crystal  space group  system  functional  remark  result
Bi3Ca5F  I4/mcm  Ca self-interstitial (Ca_i), at the defect's most favorable μ limit  ML-r2SCAN+rVV10 with HSE06 band edges  further charges may be stable  formation energy with Fermi level in mid gap 2.8 eV
CaSn3Sr  Cmcm  -  ML-r2SCAN meta-GGA  -  plasma frequency 3.1 eV
Zr3V3Cr12Fe  P-6m2  -  ML-r2SCAN meta-GGA  -  shear modulus 70 GPa
Na3S15Sc7Zr3  Cm  (023)-oriented surface  ML-r2SCAN meta-GGA  -  surface energy 0.6 J/m2